Estimated by a model fitted to DFT

{"compound": "rutile GeO2", "space_group": "P42/mnm", "system": "Na occupying one Ge site and the F-on-O substitution side by side", "method": "ML-predicted HSE06", "remark": "shallow levels aren't counted", "CBM-referenced depth of ε(+1/0) [eV]": 3.24}
{"compound": "β-Ga2O3", "system": "first-neighbour pair formed by the Ga monovacancy and the Li-on-Ga substitution", "method": "ML-predicted HSE06", "pair binding energy (Li_Ga(-2) + v_Ga(-3) → Li_Ga–v_Ga(-5)) [eV]": -1.68}
{"compound": "silicon", "system": "Te occupying one Si site immediately neighbouring the W-on-Si substitution", "method": "ML-predicted HSE06", "binding energy (positive if they attract) (Te_Si(0) + W_Si(0) → Te_Si–W_Si(0)) [eV]": 1.24}
{"compound": "zinc-blende SiGe", "space_group": "F-43m", "system": "substitutional Pt on the Ge site and O substituting for Si side by side, an ordered alloy", "method": "ML-estimated HSE06", "binding energy (positive if they attract) (O_Si(-1) + Pt_Ge(-1) → O_Si–Pt_Ge(-2)) [eV]": 1.42}
{"compound": "tungstenite (WS2)", "space_group": "P63/mmc", "system": "Cd_W substitutional defect as a nearest neighbour of Ta on the W sublattice", "method": "ML-HSE06", "binding energy (positive if they attract) (Cd_W(0) + Ta_W(-1) + h⁺ → Cd_W–Ta_W(0)) [eV]": 0.38}
{"compound": "cuprite (Cu2O)", "system": "As_Cu substitutional defect next to the H interstitial", "method": "ML-HSE06", "binding energy (positive if they attract) (As_Cu(0) + H_i(0) → As_Cu–H_i(0)) [eV]": 0.79}
{"compound": "ZB GaAs", "system": "Y_Ga-As_i complex", "method": "estimated HSE06", "neutral binding energy [eV]": 0.29}
{"compound": "Al2O3", "system": "Re on Al moving with a neighbouring V_Al, q = -4, corundum", "method": "ML-estimated r2SCAN", "migration barrier [eV]": 2.65}
{"compound": "hexagonal La2O3", "system": "nearest-neighbor pair of a nitrogen atom at an interstitial site and a bromine atom occupying an oxygen site", "method": "surrogate HSE06", "remark": "shallow levels aren't counted", "E(+2/0) − E_VBM [eV]": 2.46}
{"compound": "HfZrO4", "space_group": "Pc", "system": "substitutional Sr on the Hf site and Ti at a site normally held by Hf on neighbouring sites, an ordered alloy", "method": "estimated HSE06", "remark": "shallow levels aren't counted", "ε(+1/0) above the valence band maximum [eV]": 0.64}
{"compound": "cubic CaF2", "system": "Li on Ca's site next to Se on F's site", "method": "ML-HSE06", "neutral binding energy [eV]": 3.8}
{"compound": "low quartz (SiO2)", "system": "substitutional Ga on the O site adjacent to the Al_Si substitutional defect", "method": "estimated HSE06", "remark": "shallow levels aren't counted", "+3/+2 transition level relative to the CBM (downward) [eV]": 6.74}
{"compound": "MgO", "space_group": "Fm-3m", "system": "Ti-on-Mg substitution in the first coordination shell of Hf on the Mg sublattice", "method": "estimated HSE06", "remark": "shallow levels aren't counted", "thermodynamic +4/+3 level above the valence band [eV]": 2.13}
{"compound": "wurtzite GaN", "system": "Mn on Ga's site next to Zr on Ga's site", "method": "surrogate HSE06", "binding energy when E_F lies at the valence band's top [eV]": -0.67}
{"compound": "Si2N2O", "space_group": "Cmc21", "system": "one P atom in place of a host N atom and Fe substituting for Si on neighbouring sites", "method": "ML-HSE06", "binding energy (positive if they attract) (Fe_Si(-1) + P_N(0) → Fe_Si–P_N(-1)) [eV]": 0.37}
{"compound": "4H-SiC", "system": "Ga on Si's site next to N on Si's site", "method": "ML-estimated HSE06", "fixed-charge binding energy (q = 0) [eV]": 0.74}
{"compound": "In0.5Ga0.5As, with In and Ga in alternate (001) planes (the real alloy is mostly random)", "system": "Ca on Ga's site next to P on In's site", "method": "estimated HSE06", "binding energy with the Fermi level at the valence band's top [eV]": 0.86}
{"compound": "Pt", "space_group": "Fm-3m", "system": "Ga_Pt bound to a nearest-neighbour Pt vacancy, fcc", "method": "ML-predicted r2SCAN", "migration barrier [eV]": 1.27}
{"compound": "2H-WSe2", "space_group": "P63/mmc", "system": "Ga_Se-Ti_W pair", "method": "surrogate HSE06", "binding energy (positive if they attract) (Ga_Se(0) + Ti_W(0) → Ga_Se–Ti_W(0)) [eV]": 0.67}
{"compound": "zinc-blende CdTe", "space_group": "F-43m", "system": "Ti_Cd-Cu_i pair", "method": "estimated HSE06", "binding energy of the pair in charge state +1 [eV]": 0.24}
{"compound": "ZrSiO4", "space_group": "I41/amd", "system": "single Be atom replacing Si and the V_Zr defect on neighbouring sites", "method": "ML-estimated HSE06", "remark": "shallow levels aren't counted", "transition level above valence band (-4/-6) [eV]": 3}
{"compound": "diamond-cubic Ge", "space_group": "Fd-3m", "system": "V_Ge-Na_i complex", "method": "ML-HSE06", "remark": "shallow levels aren't counted", "E(0/-1) − E_VBM [eV]": 0.08}
{"compound": "LiTaO3", "system": "interstitial Hf atom with charge +2, rhombohedral", "method": "ML-estimated r2SCAN", "long-range migration barrier [eV]": 2.24}
{"compound": "bixbyite In2O3", "space_group": "Ia-3", "system": "Al atom occupying an In site next to Ga in place of one O atom", "method": "ML-predicted HSE06", "remark": "shallow levels aren't counted", "ε(+5/+3) referenced to the valence band edge [eV]": 1.37}
{"compound": "HfO2", "space_group": "P21/c", "system": "Mn in interstitial configuration, q = 0, monoclinic", "method": "ML-predicted r2SCAN", "kinetic barrier to long-range diffusion [eV]": 2.61}
{"compound": "tetragonal SrTiO3", "system": "nearest-neighbor pair of a potassium interstitial and interstitial beryllium", "method": "ML-estimated HSE06", "binding energy evaluated at the host's own trapped hole's level [eV]": -0.07}
{"compound": "hafnon, HfSiO4", "system": "nearest-neighbor pair of Sc replacing a Hf atom and a La_Hf substitution", "method": "ML-HSE06", "binding energy of the +1 complex [eV]": 0.37}
{"compound": "diamond", "system": "Al on C's site next to Ti on C's site", "method": "ML-estimated HSE06", "binding energy of the +2 complex [eV]": 2.85}
{"compound": "TiN", "space_group": "Fm-3m", "system": "N-site Ni with an adjacent N vacancy, rock-salt", "method": "estimated r2SCAN", "activation energy for migration [eV]": 3.37}
{"compound": "zinc-blende AlAs", "system": "Li_i interstitial beside a Lu atom occupying an Al site", "method": "surrogate HSE06", "pair binding energy (Lu_Al(0) + Li_i(+1) → Lu_Al–Li_i(+1)) [eV]": 0.15}
{"compound": "ceria (CeO2)", "space_group": "Fm-3m", "system": "nearest-neighbor pair of a Cu_i interstitial and C at an O site", "method": "ML-estimated HSE06", "binding energy (positive if they attract) (C_O(-1) + Cu_i(+1) → C_O–Cu_i(0)) [eV]": 1.19}
{"compound": "C-type Sc2O3", "system": "Hf at a Sc site next to In in place of one Sc atom", "method": "ML-estimated HSE06", "binding energy (positive if they attract) (Hf_Sc(+1) + In_Sc(0) → Hf_Sc–In_Sc(+1)) [eV]": 0.05}